Compound  Space group  Case  Method  Result
hexagonal PF3  P63mc  -  ML-HSE06+D3  atomic volume 18 Å³ per atom
triclinic Pd2Al2Ga5  P-1  -  ML-r²SCAN  solar absorptivity of the opaque material 30 %
MgSe  F-43m  at 300 K  ML-r²SCAN  lattice thermal conductivity κL for 100 nm grains 13 W/m-K
orthorhombic SrCeO3  Imma  -  ML-r2SCAN shifted to the HSE06 gap  Abbe number Vd 25
hexagonal YSIn  P-62m  -  ML-r²SCAN  elastic tensor component C44 38 GPa
tetragonal Ba7MgTi8O24  I4mm  -  ML-r²SCAN  splitting of the top two valence bands 0.01 eV
AuSn4Sb  Cmcm  -  ML-r²SCAN  atomic volume 27 Å³ per atom
tetragonal MoPd5Al  P4/mmm  -  ML-r²SCAN  product of resistivity and electron mean free path along the least favourable axis 32 ×10⁻¹⁶ Ω m²
orthorhombic ZrPd10Si2  Immm  -  ML-r²SCAN  N(EF) 0.33 per eV per atom
orthorhombic Ca4Ni3Ge2Ru  Imma  -  ML-r²SCAN  elastic tensor component C33 96 GPa
NaBaPS4  Pnma  -  ML-r2SCAN+SOC  r²SCAN bandgap including SOC 2.5 eV
monoclinic C17H16INAg2  P21  -  ML-r2SCAN+rVV10 shifted to the HSE06 gap  direct absorption edge (α = 1 μm⁻¹) 3.6 eV